{"formula": "gallium arsenide–Al₀.₃₇₅Ga₀.₆₂₅As₀.₈₁₂₅P₀.₁₈₇₅ heterointerface (substrate: GaAs(110))", "xc": "ML-HSE06+SOC", "estimated band gap of GaAs [eV]": 1.30}